Calculated results with some random noise added

compound & case & theory & complex binding energy, F_O(-1) + Y_Zr(-1) → F_O–Y_Zr(-2) [eV] \\
\hline
Hf0.5Zr0.5O2 in hafnia's polar orthorhombic form, with Hf and Zr in alternate (001) planes & 1NN complex of Y on the Zr sublattice with substitutional F on the O site & approximate HSE06 & 0.03 \\